Estimated by a model fitted to DFT

According to surrogate r2SCAN+rVV10, Zr5Te4(110) (I4/m) grown on SrS(100) (Fm-3m) (remark: this method failed a lab check: work of separation) has a separation work of 0.49 J/m^2.
At the surrogate r2SCAN+rVV10 level, R-3c PrAlO3(10-14) on I-42d CuBS2(101) shows a separation work of 0.79 J/m^2.
At the surrogate r2SCAN+rVV10 level, VB(010) (Cmcm) grown on VB2(10-12) (P6/mmm) shows a separation work of 6.22 J/m^2.
According to surrogate r2SCAN+rVV10, WC(10-10) (P-6m2) grown on V2MoO8(010) (Cmm2) (remark: this method failed a lab check: work of separation) has a separation work of 1.31 J/m^2.
According to surrogate r2SCAN+rVV10, TaN(10-10) (P-62m) grown on SnSe2(0001) (P-3m1) (remark: this method failed a lab check: work of separation) has a separation work of 2.22 J/m^2.
According to surrogate r2SCAN+rVV10, I-42m Cu2CdSnTe4(001) on Fm-3m PbTe(110) has a separation work of 0.51 J/m^2.
According to surrogate r2SCAN+rVV10, Al(100) (Fm-3m) grown on WB(112) (I41/amd) has a separation work of 3 J/m^2.
At the surrogate r2SCAN+rVV10 level, Im-3m Na(100) on Pm-3m BaNbO3(111) shows a separation work of 0.86 J/m^2.
According to surrogate r2SCAN+rVV10, Pm-3m HfRu(100) on P21/c La2SiO5(010) (remark: this method failed a lab check: work of separation) has a separation work of 1.48 J/m^2.
According to surrogate r2SCAN+rVV10, K(110) in contact with N-terminated tungsten carbide-structured TaN(0001) (remark: this method has passed no lab check, and failed one on pairs that react) has an ideal work of separation (W_sep) of 2.01 J/m^2.
According to surrogate r2SCAN+rVV10, Fm-3m Rh(110) on I-42d CuGaSe2(110) (remark: this method failed a lab check: work of separation) has a separation work of 2.6 J/m^2.
According to surrogate r2SCAN+rVV10, Cr2AlC(0001) (P63/mmc) grown on Nb3Al2C(100) (P4132) has a separation work of 4.66 J/m^2.
At the surrogate r2SCAN+rVV10 level, TiC(100) (Fm-3m) grown on Ba2PdF6(100) (Cmce) (remark: this method failed a lab check: work of separation) shows a separation work of 1.09 J/m^2.
At the surrogate r2SCAN+rVV10 level, HfN(100) (Fm-3m) grown on HgCdTe2(001) (P-4m2) [zincblende (100)] (remark: this method failed a lab check: work of separation) shows a separation work of 1.3 J/m^2.
According to surrogate r2SCAN+rVV10, CuPN2(110) (I-42d) grown on Mg3Nb6O11(10-10) (P-3m1) has a separation work of 2.83 J/m^2.
According to surrogate r2SCAN+rVV10, Mo3Ga(100) (Pm-3n) grown on FeSi(100) (P213) (remark: this method failed a lab check: work of separation) has a separation work of 4.28 J/m^2.
At the surrogate r2SCAN+rVV10 level, CaZn2As2(10-11) (P-3m1) grown on PbClF(001) (P4/nmm) shows a separation work of 0.43 J/m^2.
According to surrogate r2SCAN+rVV10, Mo(110) (Im-3m) grown on CdCN2(01-12) (R-3m) (remark: this method failed a lab check: work of separation) has a separation work of 1.97 J/m^2.
At the surrogate r2SCAN+rVV10 level, Zr2InN(10-10) (P63/mmc) grown on PdCoO2(01-12) (R-3m) shows a separation work of 2.25 J/m^2.
According to surrogate r2SCAN+rVV10, Th(111) (Fm-3m) grown on Sr2Si(100) (Pnma) (remark: this method failed a lab check: work of separation) has a separation work of 1.02 J/m^2.
At the surrogate r2SCAN+rVV10 level, Co2FeAl(100) (Fm-3m) grown on NbSb2(001) (C2/m) shows a separation work of 3.8 J/m^2.
According to surrogate r2SCAN+rVV10, Nb3Ge(100) (Pm-3n) grown on CuSe2(010) (Pnnm) has a separation work of 3.32 J/m^2.
According to surrogate r2SCAN+rVV10, La2Zr2O7(110) (Fd-3m) grown on Au2O3(010) (Fdd2) has a separation work of 1.74 J/m^2.
According to surrogate r2SCAN+rVV10, Fdd2 Ag2O3(110) on P-3m1 MgI2(0001) has a separation work of 0.4 J/m^2.